Rough figures, taken from calculations and perturbed at random

When Ge migration by the interstitial mechanism in Y2O3 in Ia-3 (bixbyite, charge 0) is calculated with approximate HSE06, the E_mig for 3D diffusion is 0.96 eV.

When interstitial argon (Ar_i) diffusion in 3C-silicon carbide in F-43m (q=0) is calculated with approximate r²SCAN, the E_mig for 3D diffusion is 1.86 eV.

When a lithium atom occupying a gallium lattice site next to a lithium interstitial (Li_Ga–Li_i) in monoclinic gallium(III) oxide is calculated with approximate HSE06, the E_bind for neutral defects (positive if bound) is 4.24 eV.

When the tin–vacancy pair moving on the silicon sublattice in diamond-cubic silicon in Fd-3m (q=-1, unpaired electrons: 1) is calculated with approximate r²SCAN, the E_mig for 3D diffusion is 1.38 eV.

When a gallium atom occupying a zirconium lattice site next to a scandium atom occupying a zirconium lattice site (Ga_Zr–Sc_Zr) in m-zirconium dioxide is calculated with approximate HSE06 (remark: the host may rearrange around Ga_Zr–Sc_Zr(0)), the (0/2-) CTL above the VBM is 1.23 eV.

When a lanthanum atom occupying an aluminum lattice site next to a lanthanum atom occupying an aluminum lattice site (La_Al–La_Al) in alpha-aluminum oxide in R-3c is calculated with approximate HSE06, the (2+/+) CTL above the VBM is 0.3 eV.

When a gallium antisite on the antimony site next to a hydrogen interstitial (Ga_Sb–H_i) in gallium antimonide-I is calculated with approximate HSE06, the E_bind for Ga_Sb^{2-} + H_i^{+} → (Ga_Sb–H_i)^{-} (positive if bound) is 1.46 eV.

We ran approximate r²SCAN on interstitial chlorine (Cl_i) diffusion in zinc blende ZnS in F-43m (q=-1) and found that its E_mig for 3D diffusion is 0.62 eV.

When Ge on Al's site next to Sc on Al's site in wurtzite AlN in P63mc is calculated with approximate HSE06, the (+/-) CTL above the VBM is 4.12 eV.

When the manganese–vacancy pair moving on the cobalt sublattice in hcp cobalt in P63/mmc is calculated with approximate r²SCAN, the E_mig for 3D diffusion is 0.48 eV.

When an aluminum atom occupying a boron lattice site next to a beryllium atom occupying a boron lattice site (Al_B–Be_B) in h-boron nitride in P63/mmc is calculated with approximate HSE06, the E_bind for Al_B^{0} + Be_B^{-} → (Al_B–Be_B)^{-} (positive if bound) is -0.04 eV.

When a hafnium atom occupying a silicon lattice site next to interstitial oxygen (Hf_Si–O_i) in low quartz (silica) is calculated with approximate HSE06 (remark: Hf_Si–O_i(+1) is lower with its parts further apart), the (2+/+) CTL above the VBM is 0.87 eV.

We ran approximate HSE06 on Cl migration by the interstitial mechanism in TiO2 in P42/mnm (rutile, charge +1) and found that its ΔE_m ([0 0 1] direction) is 1.26 eV.

When a titanium atom occupying a hafnium lattice site next to a hydrogen interstitial (Ti_Hf–H_i) in ferroelectric orthorhombic hafnia is calculated with approximate HSE06, the E_bind for Ti_Hf^{0} + H_i^{+} → (Ti_Hf–H_i)^{+} (positive if bound) is 0.18 eV.

We ran approximate HSE06 on a tungsten atom occupying an indium lattice site next to a zirconium atom occupying an indium lattice site (W_In–Zr_In) in bixbyite indium(III) oxide and found that its E_bind for n-type limit, E_F = E_c (positive if bound) is -0.27 eV.

We ran approximate HSE06 on a nitrogen atom occupying an oxygen lattice site next to an yttrium atom occupying a zirconium lattice site (N_O–Y_Zr) in zircon (ZrSiO4) and found that its E_bind for neutral defects (positive if bound) is 1.46 eV.

We ran approximate HSE06 on substitutional phosphorus (P_C) in cubic diamond (carbon) and found that its (+/0) CTL above the VBM is 4.41 eV.

We ran approximate HSE06 on interstitial aluminum (Al_i) diffusion in tetragonal tin monoxide in P4/nmm (q=+1) (remark: r2SCAN's barrier changed by +0.39 eV from the smaller supercell to the larger, so it may not be converged in the cell's size) and found that its E_m in the (0 0 1) plane is 1.82 eV.

We ran approximate HSE06 on a lanthanum atom occupying a zirconium lattice site next to a tungsten atom occupying a hafnium lattice site (La_Zr–W_Hf) in ordered Hf0.5Zr0.5O2 in Pc (an ordered alloy) and found that its (-/2-) CTL above the VBM is 5.18 eV.

When interstitial palladium (Pd_i) diffusion in zircon-type hafnium silicate in I41/amd (q=+2) is calculated with approximate r²SCAN, the ΔE_m ([0 0 1] direction) is 0.47 eV.

When substitutional aluminum next to substitutional nitrogen (Al_Ge–N_Ge) in diamond-cubic germanium in Fd-3m is calculated with approximate HSE06, the (0/2-) CTL above the VBM is 1.19 eV.

When the chlorine–vacancy pair moving on the fluorine sublattice in fluorite-type calcium fluoride in Fm-3m (q=+1) is calculated with approximate HSE06, the E_mig for 3D diffusion is 0.51 eV.

We ran approximate HSE06 on B on Si's site next to C on Si's site in β-Si3N4 in P63/m and found that its E_bind for B_Si^{-} + C_Si^{2-} → (B_Si–C_Si)^{3-} (positive if bound) is -0.58 eV.

We ran approximate r²SCAN on interstitial gallium (Ga_i) diffusion in zinc blende indium phosphide in F-43m (q=+3) and found that its E_mig for 3D diffusion is 1.45 eV.

We ran approximate HSE06 on a zirconium atom occupying a lanthanum lattice site next to a lanthanum vacancy (Zr_La–V_La) in hexagonal lanthana and found that its E_bind for Zr_La^{+} + V_La^{3-} → (Zr_La–V_La)^{2-} (positive if bound) is 0.55 eV.

When interstitial nitrogen (N_i) diffusion in zinc blende gallium arsenide in F-43m (q=0, unpaired electrons: 1) is calculated with approximate r²SCAN, the E_mig for 3D diffusion is 1.08 eV.

When a silicon atom occupying a zinc lattice site next to a zinc vacancy (Si_Zn–V_Zn) in wurtzite zinc oxide in P63mc is calculated with approximate HSE06, the E_bind for Si_Zn^{2+} + V_Zn^{-} → (Si_Zn–V_Zn)^{+} (positive if bound) is 2.09 eV.

We ran approximate HSE06 on an arsenic atom occupying a nitrogen lattice site next to an iron atom occupying a gallium lattice site (As_N–Fe_Ga) in wurtzite gallium nitride and found that its E_bind for n-type limit, E_F = E_c (positive if bound) is 0.19 eV.

We ran approximate r²SCAN on interstitial tantalum (Ta_i) diffusion in bixbyite scandia in Ia-3 (q=+5) (remark: r2SCAN's barrier changed by -0.33 eV from the smaller supercell to the larger, so it may not be converged in the cell's size) and found that its E_mig for 3D diffusion is 3.33 eV.

We ran approximate HSE06 on W vacancy in 2H-WSe2 in P63/mmc and found that its (2-/3-) CTL below the CBM is -0.01 eV.